Estimated by a model fitted to DFT

| compound | space group | system | theory | diffusion barrier [eV] |
|---|---|---|---|---|
| SiC | P63mc | O substituting Si and migrating via a Si vacancy in the +2 charge state, 4H | ML-predicted r2SCAN | 7.3 |